crystal; symmetry; method; ΔHf [eV per atom]
Ta3Ho3O11; Pn-3; ML-r2SCAN meta-GGA; -3.4
Pd2PtGe; P4/mmm; ML-r2SCAN meta-GGA; -0.3